Formula & Symmetry & Method & Result \\
\hline
SrCa₂Ac₂O₆ & P2₁/m & ML-r2SCAN meta-GGA & energy of cohesion 6.0 eV per atom \\
La₂Rh₄ZnGa₃ & P4̄m2 & ML-r2SCAN meta-GGA & reflectivity at 450 nm 55 % \\